Ti in Cu at 550 K by ML-DFT-r2SCAN → free energy of grain boundary segregation -0.44 eV
Cu with P in solid solution (700 K) by ML-DFT-r2SCAN → free energy of grain boundary segregation -0.85 eV
Co with O in solid solution (650 K) by ML-DFT-r2SCAN → free energy of grain boundary segregation -1.02 eV
Co with Ti in solid solution (450 K) by ML-DFT-r2SCAN → free energy of grain boundary segregation -0.38 eV
Mo with Sb in solid solution (550 K) by ML-DFT-r2SCAN → free energy of grain boundary segregation -1.15 eV
Ni with H in solid solution (900 K) by ML-DFT-r2SCAN → free energy of grain boundary segregation -0.26 eV
Cu with Ba in solid solution (450 K) by ML-DFT-r2SCAN → free energy of grain boundary segregation -2.33 eV
Ga in Al at 750 K by ML-DFT-r2SCAN → free energy of grain boundary segregation -0.24 eV